Machine-learning estimates for known or invented materials (not simulated directly)

In_Mg in magnesium silicide (Fm-3m) was studied in ML-r2SCAN with HSE06 band edges (remark: further charges may be stable), where its transition level below conduction band (+1/0) equals 0.01 eV.
Within ML-DD-RSH-CAM, Se_P in platinum diphosphide (Pa-3) (remark: further charges may be stable) is found to have a transition level below conduction band (+1/0) of 0.13 eV.
H_i in RhSbSe (P213) was studied in ML-DD-RSH-CAM (remark: further charges may be stable), where its transition level below conduction band (+1/0) equals 0.02 eV.
F_i in AsNF2 (Cmc21) was studied in ML-HSE (remark: further charges may be stable), where its transition level below conduction band (+1/0) equals 4.62 eV.
Bi_Si in Be7SiN6 (Pbcn) was studied in ML-HSE (remark: further charges may be stable), where its transition level below conduction band (+1/0) equals 2.95 eV.
Within ML-HSE, Mo on Y's site in Y2MoO6 (P212121) (remark: further charges may be stable) is found to have a transition level below conduction band (+1/0) of 1.08 eV.
C_Sn in SnSr2 (Pnma) was studied in ML-r2SCAN with HSE06 band edges (remark: further charges may be stable), where its transition level below conduction band (+1/0) equals 0.29 eV.
Se_Be in beryllium selenide (F-43m) was studied in ML-HSE (remark: further charges may be stable), where its transition level below conduction band (+1/0) equals 2.61 eV.
Within ML-r2SCAN with HSE06 band edges, Br_S in Dy2OS2 (P21/c) (remark: further charges may be stable; 4f levels left out) is found to have a transition level below conduction band (+1/0) of 0.08 eV.
Te_Sn in ordered BeSnAs1.5P0.5 (C2) was studied in ML-r2SCAN with HSE06 band edges (remark: further charges may be stable), where its transition level below conduction band (+1/0) equals 0.81 eV.
Na_Y in Y4SiC4 (P63mc) was studied in ML-r2SCAN with HSE06 band edges (remark: further charges may be stable), where its transition level below conduction band (+1/0) equals 0.76 eV.
Te on Ga's site in NaGaTe2 (P2) was studied in ML-r2SCAN with HSE06 band edges (remark: further charges may be stable), where its transition level below conduction band (+1/0) equals 1.30 eV.
Within ML-HSE, Si_Ga in gallium vanadate (Cmcm) (remark: further charges may be stable) is found to have a transition level below conduction band (+1/0) of 1.03 eV.
Sn_In in ordered AgIn0.5Al0.5O2 (P-3m1) was studied in ML-HSE (remark: further charges may be stable), where its transition level below conduction band (+1/0) equals 0.03 eV.
Within ML-DD-RSH-CAM, H_i in AlAuN2 (Pmc21) (remark: further charges may be stable) is found to have a transition level below conduction band (+1/0) of 0.19 eV.
Within ML-r2SCAN with HSE06 band edges, Va_N in CrCa2N3 (P-1) (remark: further charges may be stable) is found to have a transition level below conduction band (+1/0) of 1.00 eV.
Tm on Sr's site in Ba5SrO6 (C2/m) was studied in ML-r2SCAN with HSE06 band edges (remark: further charges may be stable; 4f levels left out), where its transition level below conduction band (+1/0) equals 0.00 eV.
Within ML-HSE, Ag_C in silicon carbide (R3m) (remark: further charges may be stable) is found to have a transition level below conduction band (+1/0) of 1.27 eV.
Within ML-r2SCAN+rVV10 with HSE06 band edges, Ho_Cd in cesium cadmium bromide (P63/mmc) (remark: further charges may be stable; 4f levels left out) is found to have a transition level below conduction band (+1/0) of 0.74 eV.
Si_B in lithium orthothioborate (Pnma) was studied in ML-DD-RSH-CAM (remark: further charges may be stable), where its transition level below conduction band (+1/0) equals 2.56 eV.
Within ML-HSE, F_Se in molybdenum diselenide (R3m) (remark: further charges may be stable) is found to have a transition level below conduction band (+1/0) of 0.69 eV.
Within ML-r2SCAN+rVV10 with HSE06 band edges, Va_Sn in SnK2Se3 (P-1) (remark: further charges may be stable) is found to have a transition level below conduction band (+1/0) of 1.88 eV.
Within ML-HSE, Ir on Pb's site in K2Pb(SO4)2 (R-3m) (remark: further charges may be stable) is found to have a transition level below conduction band (+1/0) of 3.99 eV.
Hf_Ca in calcium diselenite (P21/c) was studied in ML-r2SCAN with HSE06 band edges (remark: further charges may be stable), where its transition level below conduction band (+1/0) equals 2.32 eV.
O_N in nitrogen (Fd-3m) was studied in ML-DD-RSH-CAM (remark: further charges may be stable), where its transition level below conduction band (+1/0) equals 5.78 eV.
In_Be in ordered BeSe0.25S0.75 (Pmn21) was studied in ML-r2SCAN+rVV10 with HSE06 band edges (remark: further charges may be stable), where its transition level below conduction band (+1/0) equals 0.72 eV.
Li_i in V4Li2O11 (C2/m) was studied in ML-HSE (remark: further charges may be stable), where its transition level below conduction band (+1/0) equals 0.54 eV.
Hf_Sb in AgK2Sb (Cmcm) was studied in ML-r2SCAN+rVV10 with HSE06 band edges (remark: further charges may be stable), where its transition level below conduction band (+1/0) equals 1.19 eV.
Al_Ga in AlGaO3 (Pnma) was studied in ML-r2SCAN with HSE06 band edges (remark: further charges may be stable), where its transition level below conduction band (+1/0) equals 4.94 eV.
S_N in Mg3CaSiN4 (I41/a) was studied in ML-HSE (remark: further charges may be stable), where its transition level below conduction band (+1/0) equals 0.20 eV.
Within ML-HSE, Lu_Cd in ZrCdN2 (Pna21) (remark: further charges may be stable) is found to have a transition level below conduction band (+1/0) of 0.06 eV.
Sb_S in Ca3SeS2 (P-3m1) was studied in ML-r2SCAN with HSE06 band edges (remark: further charges may be stable), where its transition level below conduction band (+1/0) equals 2.43 eV.